| Compound | Space group | Functional | Result |
|---|---|---|---|
| CuFeRh4O8 | F-43m, no. 216 | ML-DFT-HSE06 | predicted band gap 1.5 eV |
| Zr3Ti2SbS9 | P63/mmc, no. 194 | ML-r²SCAN+rVV10 | shear modulus 34 GPa |